Machine-learning estimates, not calculations

4H-SiC, B on Si's site next to Mg on Si's site by estimated HSE06 (remark: shallow levels aren't counted) → ε(-2/-3) above the valence band maximum 1.99 eV